Properties predicted by machine learning for possibly hypothetical materials:

Calculations on the (110) surface plane of B₃BeLiO₆ (space group Pna2₁, #33) (from the bulk band edges) with ML-DFT-HSE06 yield an ionization potential of 9.12 eV. With ML-DFT-r2SCAN, we obtain for Al₆B₂Ca₃Mg₉N₁₆ (space group C2/c, #15) a high-frequency dielectric constant ε∞ (r2SCAN) of 4.49. Calculations on the (001) surface of La2Zn4Al3Sn (space group P-4m2) with ML-DFT-r2SCAN yield a surface energy σ of 1.16 J/m2. Calculations on C9H10N3O9Sm (space group P-1) with ML-r2SCAN+rVV10 (remark: 4f levels left out) yield a predicted band gap of 3.36 eV.